Approximate values from a learned model for materials that may not exist (not simulated directly)

crystal  theory  remark  result
Si covered by amorphous Mg0.9B0.1O0.64N0.27  ML-r2SCAN with hybrid band edges  a learned potential made the glass; this method failed a lab check  electron barrier from Si into Mg0.9B0.1O0.64N0.27 0.80 eV
monolayer WS2 covered by amorphous P0.9Lu0.1O2.4  ML-r2SCAN with hybrid band edges  a learned potential made the glass; this method failed a lab check  electron barrier from WS2 into P0.9Lu0.1O2.4 2.48 eV
GaN covered by amorphous TiZnO3  ML-r2SCAN with hybrid band edges  a learned potential made the glass; this method failed a lab check  electron barrier from GaN into TiZnO3 0.96 eV
GaN covered by amorphous Be2Sm2O5  ML-r2SCAN with hybrid band edges  a learned potential made the glass; this method failed a lab check; 4f levels left out  electron barrier from GaN into Be2Sm2O5 1.79 eV
GaN covered by amorphous Al0.5Pr0.5O0.91N0.39  ML-r2SCAN with hybrid band edges  a learned potential made the glass; this method failed a lab check; 4f levels left out  electron barrier from GaN into Al0.5Pr0.5O0.91N0.39 1.33 eV
4H-SiC covered by amorphous Pr0.6Sr0.4O1.3  ML-r2SCAN with hybrid band edges  a learned potential made the glass; this method failed a lab check; 4f levels left out  electron barrier from 4H-SiC into Pr0.6Sr0.4O1.3 -0.44 eV
InAs covered by amorphous Al0.8Zr0.2O1.37N0.15  ML-r2SCAN with hybrid band edges  a learned potential made the glass; this method failed a lab check  electron barrier from InAs into Al0.8Zr0.2O1.37N0.15 3.37 eV
4H-SiC covered by amorphous Ge0.9Lu0.1O1.42N0.35  ML-r2SCAN with hybrid band edges  a learned potential made the glass; this method failed a lab check  electron barrier from 4H-SiC into Ge0.9Lu0.1O1.42N0.35 -0.24 eV